Properties predicted by machine learning for known or invented materials.

We ran ML-r2SCAN+rVV10 on C18H12F4MnN2O6 (P-1) and found that its Poisson ratio (ν) is 0.323.